Estimates, from a fitted model

# ML-estimated formation enthalpy [eV per atom]; ML-estimated rigidity modulus [GPa]; ML-estimated bulk modulus [GPa]; ML-estimated thermal conductivity λ [W/(m K)]; ML-estimated volume per atom [Å³]
NiO2Pd = -1.0 61 180 45.8 10.54
Ba8GeS6 = -2.0 20.6 40 0.90 33.5
cubic N6RbTaTe (Fd-3m, #227) = -0.16 20.4 37 2.23 18.21
DyI3O9 = -1.0 23.0 45 1.16 15.22
NbGa1.25Au0.75 = -0.33 71 160 11.7 16.50
CuO4Se = -0.8 29.1 54 3.10 12.29
IN3Pr6S4 = -2.1 32.7 67 1.68 23.4
MnEr2O2 = -2.6 69 120 5.9 14.90
H3Pr = -0.60 45.9 75 4.58 10.88
RhIn2 = -0.41 48.7 110 31.5 19.42
F3P = -2.4 3.73 5.1 1.72 17.53
C6Cd2KN7 = 0.20 6.7 16 2.02 19.02
BrO3SiYb = -3.1 42.3 80 3.83 15.22
Ba2Ca6Mo2O16Pt = -2.7 51 100 1.63 13.80
cubic Ge3Sb4 (Fd-3m, #227) = 0.05 22.8 47 10.0 27.5
Eu25GaO39 = -3.4 54 130 3.32 15.41
CaP2 (C2/c) = -0.9 32.7 50 3.02 21.1
INi3 = -0.09 28.8 75 18.2 15.73
Tb3NiPdO3F9 = -3.2 46.3 100 1.61 12.77
Ag12O13Sb4 = -0.73 11.9 46 0.68 15.21
Al3Pb = 0.06 19.1 57 37.2 20.8
Br2Cs2CuF2 = -2.0 7.9 19 0.81 27.5
Ni0.99Nb0.01O = -1.3 90 190 23.5 9.12
FMg2 = -1.7 30.9 58 48.8 15.33